Machine-learning estimates for real and hypothetical materials (not simulated directly):

Calculations on the AlAs<sub>0.8125</sub>Sb<sub>0.1875</sub>/InP heterojunction on a (001) In<sub>0.25</sub>Al<sub>0.75</sub>As substrate with ML-HSE06 with spin–orbit coupling yield an estimated band gap of AlAs<sub>0.8125</sub>Sb<sub>0.1875</sub> of 1.7 eV.
With ML-HSE06 with spin–orbit coupling, we obtain for Al0.875Ga0.125As0.6875P0.3125/Hg0.125Mg0.875S on In0.375Ga0.625As(001) an estimated band gap of Al<sub>0.875</sub>Ga<sub>0.125</sub>As<sub>0.6875</sub>P<sub>0.3125</sub> of 1.7 eV.